These calculated values have been blurred a little, so none is exact.

The short answer is that the approximate dielectric-dependent hybrid + spin-orbit coupling hole barrier from the first layer into the second for the CaₓPb₁₋ₓHfO₃ (x = 0.5)–LaInO₃ heterointerface (substrate: LaInO₃(001)) is 0.9 eV.
With exchange and correlation described by approximate HSE06 + spin-orbit coupling, the hole barrier from the first layer into the second for Cd0.4375Mg0.5625S/In0.1875Al0.6875Ga0.125P on Ge(110) is about -1.54 eV.
Our approximate dielectric-dependent hybrid + spin-orbit coupling estimate of the hole barrier from the first layer into the second for the β-Ga₂O₃–β-(AlₓGa₁₋ₓ)₂O₃ (x = 0.375) heterointerface (substrate: β-Al₀.₇₅Ga₁.₂₅O₃(2̄01)) (remark: this method failed a lab check: barrier for holes) is about 0.03 eV.
Approximate HSE06 + spin-orbit coupling predicts the hole barrier from the first layer into the second for the AlₓGa₁₋ₓAs (x = 0.4375)–GaAs₁₋ₓSbₓ (x = 0.1875) heterointerface (substrate: In₀.₅₆₂₅Ga₀.₄₃₇₅P(110)) to be about -0.6 eV.
What does approximate dielectric-dependent hybrid + spin-orbit coupling give for the hole barrier from the first layer into the second of BaTiO3/KNbO3 on Ba0.5Pb0.5Sn0.5Ti0.5O3(001)? 0.04 eV.
Next is the β-Ga₂O₃–β-Al₁.₂₅In₀.₂₅Ga₀.₅O₃ heterointerface (substrate: β-Al₁.₂₅In₀.₂₅Ga₀.₅O₃(001)) (remark: this method failed a lab check: barrier for holes), where approximate dielectric-dependent hybrid + spin-orbit coupling puts the hole barrier from the first layer into the second at about 0.14 eV.
Checked the approximate HSE06 + spin-orbit coupling hole barrier from the first layer into the second for the Ge–Si₁₋ₓGeₓ (x = 0.75) heterointerface (substrate: Ge(110)) and got about 0.43 eV.
In approximate HSE06 + spin-orbit coupling, the hole barrier from the first layer into the second associated with the GaAs₁₋ₓPₓ (x = 0.5625)–InₓGa₁₋ₓP (x = 0.1875) heterointerface (substrate: GaAs₀.₅₆₂₅P₀.₄₃₇₅(001)) is about 0.35 eV.
We report the approximate HSE06 + spin-orbit coupling hole barrier from the first layer into the second for the InₓAl₁₋ₓP (x = 0.4375)–Ge heterointerface (substrate: Ge(110)) as -1.4 eV.
If you need the hole barrier from the first layer into the second for the Sr₀.₅Pb₀.₅Hf₀.₂₅Ti₀.₇₅O₃–LaScO₃ heterointerface (substrate: La₀.₅Y₀.₅Al₀.₂₅Sc₀.₇₅O₃(001)), approximate dielectric-dependent hybrid + spin-orbit coupling gives about 1.0 eV.
For reference, the approximate HSE06 + spin-orbit coupling hole barrier from the first layer into the second for the GaAs–Si₀.₀₃₁₂₅Ge₀.₉₀₆₂₅Sn₀.₀₆₂₅ heterointerface (substrate: Ge(110)) is -0.5 eV.
For the hole barrier from the first layer into the second for the LaAlₓSc₁₋ₓO₃ (x = 0.25)–CaZrO₃ heterointerface (substrate: CaZrO₃(001)), the approximate dielectric-dependent hybrid + spin-orbit coupling value is 0.60 eV.
The approximate HSE06 + spin-orbit coupling hole barrier from the first layer into the second for the AlₓGa₁₋ₓN (x = 0.375)–GaN heterointerface (substrate: GaN(0001)) (remark: this method failed a lab check: barrier for holes) is about -0.24 eV.
With exchange and correlation described by approximate HSE06 + spin-orbit coupling, the hole barrier from the first layer into the second for the AlAs₁₋ₓPₓ (x = 0.0625)–InₓAl₁₋ₓP (x = 0.4375) heterointerface (substrate: AlAs₀.₉₃₇₅P₀.₀₆₂₅(001)) is 0.18 eV.
